Machine-learning estimates, not calculations

According to estimated HSE, the O_N–Si_N pair in wurtzite gallium nitride (space group P6₃mc, #186) has a binding energy of the complex (neutral defects, energy released on pairing) of 2.26 eV.